Rough figures, taken from calculations and perturbed at random

{"compound": "alpha-quartz silicon(IV) oxide", "space_group": "No. 154", "system": "complex of K at an interstitial site and a C substitutional on O", "method": "approximate hybrid DFT (HSE06)", "association energy (positive = bound) for C_O⁻ + K_i⁺ → (C_O-K_i)⁰ [eV]": 1.87}
{"compound": "4H-SiC", "space_group": "P63mc", "system": "B on Si's site next to P on C's site", "method": "approximate hybrid DFT (HSE06)", "remark": "B_Si–P_C(0) can rearrange into a lower defect", "association energy (positive = bound) for E_F = E_v + E_g/2 [eV]": 1.4}
{"compound": "rutile tin(IV) oxide", "system": "complex of a Zn substitutional on Sn and an Al substitutional on Sn", "method": "approximate hybrid DFT (HSE06)", "remark": "the host may rearrange around Al_Sn–Zn_Sn(0)", "association energy (positive = bound) for neutral pair from neutral constituents [eV]": 1.64}
{"compound": "gallium sesquioxide (Ga2O3)", "space_group": "No. 12", "system": "S–vacancy pair moving on the O sublattice, β-phase, doubly positive", "method": "approximate DFT (r2SCAN)", "[0 1 0] migration barrier [eV]": 1.65}
{"compound": "diamond (carbon)", "system": "complex of a substitutional P impurity and a substitutional As impurity", "method": "approximate hybrid DFT (HSE06)", "remark": "As_C–P_C(0) has rearranged away from the named sites; the host may rearrange around As_C–P_C(0)", "association energy (positive = bound) for As_C⁰ + P_C⁰ → (As_C-P_C)⁰ [eV]": 1.74}
{"compound": "wurtzite gallium mononitride", "space_group": "No. 186", "system": "complex of a Mg substitutional on Ga and a Cd substitutional on Ga", "method": "approximate hybrid DFT (HSE06)", "association energy (positive = bound) for Cd_Ga⁻ + Mg_Ga⁻ → (Cd_Ga-Mg_Ga)²⁻ [eV]": -0.53}
{"compound": "alpha-aluminum(III) oxide", "system": "complex of a Cl substitutional on O and a C substitutional on Al", "method": "approximate hybrid DFT (HSE06)", "remark": "C_Al–Cl_O can rearrange into a lower defect", "charge-state transition level (2+/+) referenced to the VBM [eV]": 3.42}
{"compound": "baddeleyite-type hafnium(IV) oxide", "system": "complex of an In substitutional on Hf and a C substitutional on O", "method": "approximate hybrid DFT (HSE06)", "remark": "the host may rearrange around C_O–In_Hf(+2)", "charge-state transition level (3+/2+) referenced to the VBM [eV]": 3.23}
{"compound": "boron nitride (BN)", "space_group": "No. 216", "system": "O–vacancy pair moving on the N sublattice, zinc-blende, doubly positive", "method": "approximate DFT (r2SCAN)", "remark": "The guest and the vacancy have formal charges of one sign, so they may repel, and be kept together only by the definition", "3D migration barrier [eV]": 7}
{"compound": "aluminium nitride (AlN)", "space_group": "No. 186", "system": "migration of the In interstitial, wurtzite, singly positive", "method": "approximate DFT (r2SCAN)", "remark": "r2SCAN's barrier changed by +0.47 eV from the smaller supercell to the larger, so it may not be converged in the cell's size", "migration energy barrier E_m parallel to the (0 0 1) plane [eV]": 0.65}
{"compound": "m-zirconium(IV) oxide", "system": "complex of an O vacancy and a Sc substitutional on Zr", "method": "approximate hybrid DFT (HSE06)", "charge-state transition level (+/0) referenced to the VBM [eV]": 3.86}
{"compound": "indium gallium zinc oxide (InGaZnO4)", "space_group": "No. 10", "system": "complex of a native O interstitial and a Sn substitutional on In, ordered arrangement of the alloy atoms", "method": "approximate hybrid DFT (HSE06)", "association energy (positive = bound) for Sn_In⁺ + O_i⁺ → (Sn_In-O_i)²⁺ [eV]": -0.76}
{"compound": "ordered Hf0.5Zr0.5O2", "space_group": "No. 7", "system": "complex of a La substitutional on Zr and a C substitutional on O, ordered arrangement of the alloy atoms", "method": "approximate hybrid DFT (HSE06)", "association energy (positive = bound) for neutral pair from neutral constituents [eV]": 2.75}
{"compound": "tetragonal SrTiO3", "space_group": "I4/mcm", "system": "Sc on Ti's site next to a vacancy of Sr", "method": "approximate hybrid DFT (HSE06)", "remark": "sensitive to the host's soft mode; the perfect host can distort, which the reference lacks", "association energy (positive = bound) for E_F = E_v + E_g/2 [eV]": -0.16}
{"compound": "beta-trisilicon tetranitride", "space_group": "No. 176", "system": "complex of a C substitutional on N and a B substitutional on Si", "method": "approximate hybrid DFT (HSE06)", "association energy (positive = bound) for B_Si⁻ + C_N⁺ → (B_Si-C_N)⁰ [eV]": 0.33}
{"compound": "tantalum(IV) carbide (TaC)", "space_group": "No. 225", "system": "Ni–vacancy pair moving on the Ta sublattice, rock-salt", "method": "approximate DFT (r2SCAN)", "3D migration barrier [eV]": 3.78}
{"compound": "diamond cubic Si", "space_group": "Fd-3m", "system": "In on Si's site next to interstitial Ni", "method": "approximate hybrid DFT (HSE06)", "association energy (positive = bound) for In_Si⁰ + Ni_i⁰ + h⁺ → (In_Si-Ni_i)⁺ [eV]": 0.77}